Task: estimate the ML-r2SCAN+rVV10, quasi-harmonic to first order result for Y2SnSe in Cmcm.
Answer: mean linear thermal expansion at 300 K by r2SCAN 11.7 10⁻⁶/K

Task: estimate the ML-DFT (r2SCAN) result for Ti3Co9Ge3CO16 in P4/nmm.
Answer: mean linear thermal expansion at 300 K 7.0 ppm/K

Task: estimate the ML-r2SCAN, quasi-harmonic to first order result for Ni5Zn3 in I4/mcm.
Answer: mean linear thermal expansion at 300 K by r2SCAN 13.5 10⁻⁶/K

Q: What does ML-r2SCAN, quasi-harmonic to first order give for Na4TlRh3O8 in Immm?
A: The mean linear thermal expansion at 300 K by r2SCAN is 11.9 10⁻⁶/K.

Q: What does ML-DFT (r2SCAN) give for Nb2Te13Pd2Rh in P31m?
A: The mean linear thermal expansion at 300 K is 13.3 ppm/K.

Q: What does ML-DFT (r2SCAN) give for CaMgN2 in R-3m?
A: The mean linear thermal expansion at 300 K is 12.3 ppm/K.

Q: What does ML-r2SCAN, quasi-harmonic to first order give for Pd4Se3O in P63mc?
A: The mean linear thermal expansion at 300 K by r2SCAN is 7.3 10⁻⁶/K.

Q: What does ML-DFT (r2SCAN) give for MoSb in Fmm2?
A: The mean linear thermal expansion at 300 K is 8.3 ppm/K.

Q: What does ML-r2SCAN, quasi-harmonic to first order give for LaFe4Si in Cmmm?
A: The mean linear thermal expansion at 300 K by r2SCAN is 11.6 10⁻⁶/K.

Task: estimate the ML-DFT (r2SCAN) result for ordered BiMo1.2W0.8 in I4/mmm.
Answer: mean linear thermal expansion at 300 K 9.6 ppm/K

Task: estimate the ML-r2SCAN, quasi-harmonic to first order result for CaRu(BO3)2 in R-3.
Answer: mean linear thermal expansion at 300 K by r2SCAN 5.4 10⁻⁶/K

Task: estimate the ML-r2SCAN+rVV10, quasi-harmonic to first order result for As2S9 in P321.
Answer: mean linear thermal expansion at 300 K by r2SCAN 21.8 10⁻⁶/K

Task: estimate the ML-r2SCAN, quasi-harmonic to first order result for Na8Sr3GaAgP6 in P1.
Answer: mean linear thermal expansion at 300 K by r2SCAN 22.4 10⁻⁶/K

Q: What does ML-r2SCAN+rVV10, quasi-harmonic to first order give for MgIn2GeN4 in R3?
A: The mean linear thermal expansion at 300 K by r2SCAN is 3.7 10⁻⁶/K.

Q: What does ML-r2SCAN, quasi-harmonic to first order give for CrIn7Ru8O24 in Immm?
A: The mean linear thermal expansion at 300 K by r2SCAN is 5.7 10⁻⁶/K.

Task: estimate the ML-r2SCAN+rVV10, quasi-harmonic to first order result for KCuUS3 in Cmcm.
Answer: mean linear thermal expansion at 300 K by r2SCAN 17.1 10⁻⁶/K